Estimates, from a fitted model

Columns: ML-estimated band gap energy [electron-volts]; ML-estimated θ_D [K]; ML-estimated highest phonon frequency [cm-1]
CeB₆₆ = 1.01, 1204, 1257
Sr₄Sb₃S₆.₈O₁.₂Br = 2.13, 228, 556
SnIn6S10 = 1.92, 241, 346
Fe₅Sm₃O₁₂ = 1.91, 500, 718
P63mc Zn2SbAs3 = 0.80, 273, 253
CoCa₃As₆O₁₃ = 2.95, 318, 829
Mn₀.₂Ni₂Sn₀.₈O₄ = 2.64, 516, 701
In₀.₉₆Cr₀.₀₄CuGeSe₄ = 1.42, 216, 275
Lu₂HgSe₄ = 1.27, 169, 216
Ag₄Li₆Te₃S₂ = 1.77, 217, 370
As₀.₁P₁.₉O₅ = 5.86, 497, 1394
P2₁ Ba₂NdAl₀.₉₂Mn₀.₀₈O₅ = 3.47, 349, 787
Mo₂GaVO₈ = 1.12, 493, 891
Ga₁.₁₅Sb₀.₈₅Te₀.₃ = 0.72, 256, 230
Li2NiSn3Se8 = 0.90, 205, 306
La₄Ca₂Ba₂O₁₀ = 4.85, 365, 598
P1̄ Fe₄Cu₄C₁₃O₁₂ = 2.49, 318, 1868
Pr₂Ir₀.₀₆Ru₁.₉₄O₇ = 0.26, 457, 666
ScFe0.96Zn0.04B2O6 = 2.82, 674, 1264
SrSbI₅O₁₆ = 3.75, 232, 833
Cs3V9(TeO8)4 = 2.42, 292, 1001
B₃AlN₄ = 6.07, 1319, 1150
In₂Na₂S₃O = 2.91, 273, 495
Pnma Ca₀.₀₃Sr₀.₉₇F₂ = 10.82, 367, 358
Rb₂NaTmF₀.₂Cl₅.₈ = 6.92, 205, 302
Cu₀.₈Ag₀.₂AlS₂ = 3.33, 355, 463
ZnSr₂O₂Br₂ = 3.55, 268, 472
KNdTe₂O₆ = 3.62, 258, 754
Nd₂S₀.₁Pt₂O₆.₉ = 1.81, 378, 709
ZnIn₂Te₀.₃₇Se₃.₆₃ = 1.78, 204, 224
TaPbNO₂ = 1.59, 367, 619
TiSO = 1.18, 435, 601